Estimates for ideal, clean interfaces

| compound | functional | remark | work of separation [J/m²] |
|---|---|---|---|
| Cu3Ge(001)/Cr5B3(001) stack | ML-predicted r2SCAN+rVV10 | - | 4.15 |
| Be(0001) on LaGaO3(010) | ML-predicted r2SCAN+rVV10 | this method failed a lab check: a work of adhesion's change between two substrates | 2.14 |
| Y5Ge3(10-10)/Fe3Al2Si4(001) stack | ML-predicted r2SCAN+rVV10 | - | 3.04 |
| Y(0001) on Ta-ended TaN(10−11) (tungsten carbide structure) | ML-predicted r2SCAN+rVV10 | this method has passed no lab check, and failed one on pairs that react | 3.1 |
| ScPd3(110)/cubic C(110) stack | ML-predicted r2SCAN+rVV10 | this method failed a lab check: work of separation | 3.38 |
| PbZrO3(001)/Ba2CaWO6(110) stack | ML-predicted r2SCAN+rVV10 | - | 2.72 |
| CuAu(101) on Y2Si2O7(111) (thortveitite structure) | ML-predicted r2SCAN+rVV10 | this method failed a lab check: a work of adhesion's change between two substrates | 0.71 |
| Cr5B3(112)/GaSe(0001) [P6_3/mmc] stack | ML-predicted r2SCAN+rVV10 | this method failed a lab check: work of separation | 1.53 |
| GaP(100)/cubic GaN(100) stack | ML-predicted r2SCAN+rVV10 | - | 2.81 |
| Cmcm Hf3AlN(001) on P-31m BaSb2O6(11-20) | ML-predicted r2SCAN+rVV10 | this method failed a lab check: work of separation | 4.04 |
| Sr(111) on OsO2(101) | ML-predicted r2SCAN+rVV10 | this method has passed no lab check, and failed one on pairs that react | 2.64 |
| Ta6S(10-1)/tetragonal HfO2(001) stack | ML-predicted r2SCAN+rVV10 | this method failed a lab check: work of separation | 2.06 |